Values estimated by a neural network.

ML-r²SCAN run on TlSbS2 (C2/c) (remark: without LO-TO splitting) finished: highest phonon wavenumber at q = 0 (without LO–TO splitting) = 317 cm⁻¹
ML-r²SCAN+rVV10 run on C6H12CoS8O2 (C2/c) (remark: without LO-TO splitting) finished: highest phonon wavenumber at q = 0 (without LO–TO splitting) = 3275 cm⁻¹
ML-r²SCAN run on AgCoCr4S8 (F-43m) (remark: without LO-TO splitting) finished: highest phonon wavenumber at q = 0 (without LO–TO splitting) = 377 cm⁻¹
ML-r²SCAN+rVV10 run on KCl (Fm-3m) (remark: without LO-TO splitting) finished: highest phonon wavenumber at q = 0 (without LO–TO splitting) = 147 cm⁻¹
ML-r²SCAN run on MgMnCr2S5 (P21) (remark: without LO-TO splitting) finished: highest phonon wavenumber at q = 0 (without LO–TO splitting) = 374 cm⁻¹
ML-r²SCAN run on HfW2N4 (Pnnm) (remark: without LO-TO splitting) finished: highest phonon wavenumber at q = 0 (without LO–TO splitting) = 778 cm⁻¹
ML-r²SCAN+rVV10 run on C3BiH9 (P-1) (remark: without LO-TO splitting) finished: highest phonon wavenumber at q = 0 (without LO–TO splitting) = 3224 cm⁻¹
ML-r²SCAN run on Ca2TeF2 (I4/mmm) (remark: without LO-TO splitting) finished: highest phonon wavenumber at q = 0 (without LO–TO splitting) = 330 cm⁻¹
ML-r²SCAN run on Ni2TiTe2 (Pnma) (remark: without LO-TO splitting) finished: highest phonon wavenumber at q = 0 (without LO–TO splitting) = 285 cm⁻¹
ML-r²SCAN run on ZnCO3 (R-3c) (remark: without LO-TO splitting) finished: highest phonon wavenumber at q = 0 (without LO–TO splitting) = 1432 cm⁻¹
ML-r²SCAN run on HfMn6Sn6 (P6/mmm) (remark: without LO-TO splitting) finished: highest phonon wavenumber at q = 0 (without LO–TO splitting) = 263 cm⁻¹
ML-r²SCANh run on BaAlRuO6 (P312) (remark: without LO-TO splitting) finished: highest phonon wavenumber at q = 0 (without LO–TO splitting) = 768 cm⁻¹
ML-r²SCAN+rVV10 run on Y4Co4Ga (C2/m) (remark: without LO-TO splitting) finished: highest phonon wavenumber at q = 0 (without LO–TO splitting) = 246 cm⁻¹
ML-r²SCAN+U+rVV10 run on AlVWO6 (P2/m) (remark: without LO-TO splitting) finished: highest phonon wavenumber at q = 0 (without LO–TO splitting) = 858 cm⁻¹
ML-r²SCAN run on NAgSb (Amm2) (remark: without LO-TO splitting) finished: highest phonon wavenumber at q = 0 (without LO–TO splitting) = 1748 cm⁻¹
ML-r²SCAN+U+rVV10 run on GaOCl (Pmmn) (remark: without LO-TO splitting) finished: highest phonon wavenumber at q = 0 (without LO–TO splitting) = 688 cm⁻¹
ML-r²SCAN run on ScGa2RhO6 (P21/m) (remark: without LO-TO splitting) finished: highest phonon wavenumber at q = 0 (without LO–TO splitting) = 737 cm⁻¹
ML-r²SCAN run on V3S4 (Fd-3m) (remark: without LO-TO splitting) finished: highest phonon wavenumber at q = 0 (without LO–TO splitting) = 386 cm⁻¹
ML-HSE run on Ca3Lu4O9 (R3) (remark: without LO-TO splitting) finished: highest phonon wavenumber at q = 0 (without LO–TO splitting) = 671 cm⁻¹
ML-r²SCAN+U run on Cu3Fe4V6O24 (P1) (remark: without LO-TO splitting) finished: highest phonon wavenumber at q = 0 (without LO–TO splitting) = 965 cm⁻¹
ML-r²SCAN run on Pt2TiPb (P4/mmm) (remark: without LO-TO splitting) finished: highest phonon wavenumber at q = 0 (without LO–TO splitting) = 215 cm⁻¹
ML-r²SCANh run on MoO3 (P-1) (remark: without LO-TO splitting) finished: highest phonon wavenumber at q = 0 (without LO–TO splitting) = 1052 cm⁻¹
ML-r²SCAN+U run on SbVO5 (Pbcm) (remark: without LO-TO splitting) finished: highest phonon wavenumber at q = 0 (without LO–TO splitting) = 1019 cm⁻¹
ML-r²SCAN+rVV10 run on Sc10In2Ge5Bi2Sb (R32) (remark: without LO-TO splitting) finished: highest phonon wavenumber at q = 0 (without LO–TO splitting) = 257 cm⁻¹